ML-r2SCAN meta-GGA gives BaCa2O3 (P1) a largest squared thickness coupling factor of 3.17 %.